These calculated values have been blurred a little, so none is exact.

Approximate HSE06 + spin-orbit coupling conduction band discontinuity ΔE_c (positive if higher in In0.4375Al0.5625As0.125Sb0.875) for the interface of GaSb with In0.4375Al0.5625As0.125Sb0.875, pseudomorphic on GaSb(001): about 0.44 eV.
Property: mean segregation energy ΔE_seg per point defect; system: a Σ11(332) grain boundary in Mo with S in hole 2; approximate r2SCAN (Ansatz, on a learned potential's structure, mesh ang: 32) value: about -2.7 eV.
If you need the electron injection barrier shift for B_Si at the a-Hf0.50Si0.50/Si contact (plane 3, site 1, 4 Si neighbours, sample 1), approximate r2SCAN (VASP, relaxed, spin orbit: False) gives about 0.6 eV.
The predicted activation barrier for 3D migration (upper bound) for V_Zr-mediated Mg_Zr diffusion in monoclinic zirconium oxide (P2_1/c, q=-6) (remark: The guest and the vacancy have formal charges of one sign, so they may repel, and be kept together only by the definition), using approximate DFT-r2SCAN, is about 3.08 eV.
Next is Au_i migration in rutile titania (P4_2/mnm, q=+3) (remark: The test that the top is a first-order saddle didn't settle), where approximate DFT-r2SCAN puts the activation barrier for 3D migration (upper bound) at 1.71 eV.
According to approximate DFT-HSE06, the energy at the top of the highest solute-atom jump for V_As-mediated P_As diffusion in GaAs (gallium(III) arsenide) (q=+1) equals about 2.90 eV.
This section concerns a hexagonal BN (0001)/Pd3P2S8 (0001) stack, whose valence band discontinuity ΔE_v (positive if higher in BN) in approximate r2SCAN+rVV10 with HSE06 band edges is -0.56 eV.
